Estimates, from a fitted model

For each compound: ML-estimated volume modulus [GPa]; ML-estimated Debye temperature Θ_D [kelvins]; ML-estimated formation enthalpy per atom [eV/atom]
AuClF6 [P2_1, No. 4] 12.1 155 -0.9
Bi2Zr5.94Hf0.06Mn 102 254 -0.44
OsC 369 460 0.12
Sr3MoNb0.98Sb0.02O8.5 82 388 -2.9
Zr0.99Ti0.01C0.94 222 707 -1.1
CaFe4As12 120 403 -0.33
TlLaO2 64 222 -2.5
NbGa12 71 257 -0.14
PdIr2 [Fd-3m, No. 227] 291 381 0.05
HfRu3B 276 435 -0.58
Sr2YCu3O7 118 444 -2.2
Mg0.46Fe0.54O 154 605 -2.2
Zn3CdSiAs2P2 71 307 -0.31
Y0.992Dy0.008P0.006As0.994O4 142 486 -2.7
TiP2 [Fddd, No. 70] 148 639 -0.9
HCr(SeO3)2 37.7 331 -1.3
Zr2In 97 298 -0.39
Rb2ScSiO5 73 394 -3.0
Au0.81I0.19 74 117 0.03
SiSe 27.1 244 -0.43
SnSrF6 23.4 241 -3.3
Sr3Ge5O13 141 489 -2.4
Mn0.7Fe0.3 [Im-3m, No. 229] 123 429 -0.04
La2MgSi4 73 369 -0.63